Surrogate-model predictions

Compound, Method, Remark, Result
orthorhombic CoB(001) on orthorhombic Mo2C(010), ML-predicted r2SCAN+rVV10, -, separation work 4.88 J m⁻²
rhombohedral KYS2(10-14) on cubic NaBr(110), ML-predicted r2SCAN+rVV10, -, separation work 0.43 J m⁻²
cubic LaS(100) on cubic BaZrO3(100), ML-predicted r2SCAN+rVV10, this method failed a lab check: work of separation, separation work 1.7 J m⁻²
hexagonal InGaO3(0001) on hexagonal WS2(0001), ML-predicted r2SCAN+rVV10, -, separation work 0.24 J m⁻²
orthorhombic V6Si5(011) on orthorhombic Ni2Si(101), ML-predicted r2SCAN+rVV10, -, separation work 3.9 J m⁻²
Cmcm Pd3S(110) on F-43m SiGe(110), ML-predicted r2SCAN+rVV10, this method failed a lab check: work of separation, separation work 3.02 J m⁻²
P63/mmc MoSe2(0001) on Fm-3m PbSe(110), ML-predicted r2SCAN+rVV10, -, separation work 0.37 J m⁻²
PbF2(110)/Cd(0001) interface, ML-predicted r2SCAN+rVV10, this method failed a lab check: a work of adhesion's change between two substrates, ideal work of separation (W_sep) 0.36 J m⁻²
Fm-3m La(111) on P21/m ZrTe3(001), ML-predicted r2SCAN+rVV10, -, separation work 2.02 J m⁻²
cubic YB6(110) on cubic YbHg(110), ML-predicted r2SCAN+rVV10, -, separation work 2.39 J m⁻²
Fm-3m TbAs(100) on Fd-3m ZnRh2O4(100), ML-predicted r2SCAN+rVV10, this method failed a lab check: work of separation, separation work 3.01 J m⁻²
Ta-terminated Ta2N(10−11)/Co(0001) interface, ML-predicted r2SCAN+rVV10, "this method has passed no lab check, and failed one on pairs that react", ideal work of separation (W_sep) 4.65 J m⁻²